* melt-quenched amorphous As0.11Te0.11S0.78: an ML model of a learned potential mass density ρm 2.81 g/cm³
* InGa2BSbAs5 (space group P63): ML-HSE06 hybrid DFT predicted energy band gap 0.70 eV
* CdGe8Te9Se2 (space group P1): ML-r²SCAN+rVV10 CBM effective mass 0.35 m_e
* K2Sb4O11 (space group Pmma): ML-r2SCAN meta-GGA CBM effective mass 0.39 m_e
* CsSrPO4 (space group P21/m): ML-r2SCAN meta-GGA bulk elastic modulus 36.6 GPa
* Si8H7CaO9Te (space group P-1): ML-r²SCAN+rVV10 hole eff. mass 3.3 m_e
* FeS2 (space group P321): ML-HSE06 hybrid DFT predicted energy band gap 2.08 eV
* SrBeAsH (space group Cc), (13-3) surface, from the bulk band edges: ML-r2SCAN meta-GGA ionization energy 4.29 eV